BaCa₆Fe₂Pb₂S₁₂(001) surface (I222, #23) by ML-r2SCAN+rVV10 -> E_vac − E_VBM 4.88 eV
AgZnPS₄ (Pna2₁, #33) by ML-r2SCAN -> hole mass 1.34 m_0
R-3m RbLuO2(0001) on Pmc21 AlInN2(100) [wurtzite (11-20)] by ML-r2SCAN+rVV10 (remark: this method failed a lab check) -> work of separation W_sep 0.41 J m-2
film of Ca on 4H-SiC(0001̄) by ML-r2SCAN with HSE06 band edges (remark: this method failed a lab check) -> electron barrier height 2.58 eV
CoNiAgGe₂ (I4̄m2, #119) by ML-r2SCAN -> predicted energy gap 0.00 eV
NdAs7S12 (Ama2), S on As's site, in the growth that favours it most by ML-r2SCAN+rVV10 with HSE06 band edges (remark: further charges may be stable) -> formation energy for EF in the middle of the band gap 0.82 eV
YZr₄Se₅ (C2/m, #12), V_Se×, Se-rich chemical potentials by ML-r2SCAN -> E_form 3.88 eV
SrAl₂Si₆O₁₆ (P1, #1) by ML-HSE06 -> ε_inf 2.27
GaAs₀.₆₈₇₅Sb₀.₃₁₂₅/In₀.₃₁₂₅Al₀.₆₈₇₅As heterojunction on a (001) InAs substrate by ML-HSE06 with spin–orbit coupling (remark: this method failed a lab check) -> valence-band edge of GaAs₀.₆₈₇₅Sb₀.₃₁₂₅ above that of In₀.₃₁₂₅Al₀.₆₈₇₅As 0.58 eV
TiMnCoF₁₀ (R3, #146) by ML-HSE06 -> ε_inf 2.69
CdSb₂ (P2₁/c, #14) by ML-r2SCAN and r2SCAN+rVV10 -> ε_inf 13.7
Cu(001) deposited on La₂O₃(0001) (A-type sesquioxide type) by ML-r2SCAN+rVV10 with HSE06 band edges -> electron barrier height 2.04 eV
BaMn(SeO₃)₂(132) surface (C2/c, #15), from the bulk band edges by ML-HSE06 -> E_vac − E_VBM 6.21 eV
Th₂Pt₂PbSn (P4̄m2, #115) by ML-HSE06 with spin-orbit coupling -> predicted energy gap 0.50 eV
CaCuSeF (P4/nmm, #129), 300 K by ML-r2SCAN -> lattice thermal conductivity κ_pure of isotopically pure material 1.66 W/m·K
amorphous Si60Al27Y13 oxynitride with 20% N by ML-HSE06 (remark: a learned potential made the glass) -> predicted Eg (with band tails) 4.75 eV
Li₃CeBi₂ (P4mm, #99), Bi_Li by ML-HSE06 (remark: further charges may be stable) -> acceptor ionization energy (0/−1) 0.54 eV
V₂Pt₄O₁₃ (P1, #1) by ML-r2SCAN -> K0 100 GPa
amorphous In76Si14Sn10 oxide by ML-r2SCAN+rVV10 (remark: a learned potential made the glass) -> density (d) 6.26 g/cm^3
Pm₂Mg₃Au₃ (R3m, #160) by ML-r2SCAN -> G-modulus 22.2 GPa
P4/nmm SrHBr(001) on Fdd2 Au2O3(010), fit 3 by ML-r2SCAN+rVV10 (remark: this method failed a lab check) -> work of separation W_sep 1.06 J m-2
Y2ZrIr3 (P63/mmc) by ML-r2SCAN, quasi-harmonic to first order -> direction-averaged linear expansion coefficient αL(300 K) computed with the r2SCAN functional 8.3 ppm/K
non-crystalline Zr₂₀.₅Ba₇.₉Ti₇.₆O₆₄ by ML-r2SCAN+rVV10 (remark: a learned potential made the glass) -> E 96 GPa
BaThS₄ (P2₁, #4) by ML-r2SCAN -> K0 51.0 GPa